These calculated values have been blurred a little, so none is exact

SnO [P4/nmm], Mo migration by the interstitial mechanism, tetragonal, charge +2, unpaired electrons: 2
functional: approximate r²SCAN
remark: The search reached its limit of time before it had tried every likely hop, so a lower path is likelier than usual
E$_m$ in the (0 0 1) plane: 1.55 eV

Ag [Fm-3m], Mn migration by the vacancy mechanism, fcc, on Ag's site, paired with a vacancy of Ag
functional: approximate r²SCAN
3D migration barrier: 0.42 eV

BN [No. 216], nitrogen-vacancy-assisted migration of nitrogen-site oxygen, zinc-blende, doubly positive
functional: approximate HSE
remark: The guest and the vacancy have formal charges of one sign, so they may repel, and be kept together only by the definition
3D migration barrier: 6.67 eV

HfZrO4 [Pc], B migration by the interstitial mechanism, ordered ferroelectric, charge -1
functional: approximate r²SCAN
ΔE$_m$ ([0 0 1] direction): 1.46 eV

SiC [No. 186], silicon-vacancy-assisted migration of silicon-site sulfur, 4H, doubly negative
functional: approximate HSE
E$_m$ in the (0 0 1) plane: 4.38 eV

LiTaO3 [R3c], Co migration by the interstitial mechanism, rhombohedral, charge +3
functional: approximate HSE
remark: At the highest saddle the closed shell isn't the lowest electronic state; If the spin changes on the way, to 2 unpaired electrons, the barrier in r2SCAN could be as low as 1.93 eV; If the spin changes on the way, to 2 unpaired electrons, the barrier in HSE06 could be as low as 1.76 eV; If the spin changes on the way, to 4 unpaired electrons, the barrier in r2SCAN in the smaller cell could be as low as 2.35 eV
3D migration barrier: 2.56 eV

CaF$_2$ [No. 225], helium diffusing interstitially, fluorite-type, net charge 0
functional: approximate HSE
3D migration barrier: 1.39 eV

HfO2 [Pca21], Cu migration by the interstitial mechanism, polar orthorhombic, charge +1
functional: approximate HSE
ΔE$_m$ ([0 0 1] direction): 1.35 eV

Al$_2$O$_3$ [No. 167], phosphorus diffusing interstitially, corundum, singly negative
functional: approximate r²SCAN
3D migration barrier: 1.56 eV

La$_2$O$_3$ [No. 164], lanthanum-vacancy-assisted migration of lanthanum-site scandium, hexagonal, triply negative
functional: approximate r²SCAN
E$_m$ in the (0 0 1) plane: 1.42 eV

ordered Si$_{0.5}$Ge$_{0.5}$ [No. 216], cobalt diffusing interstitially, ordered zinc-blende, singly positive, unpaired electrons: 2
functional: approximate HSE
3D migration barrier: 0.79 eV

Mo [No. 229], molybdenum-vacancy-assisted migration of molybdenum-site indium, bcc
functional: approximate r²SCAN
3D migration barrier: 1.28 eV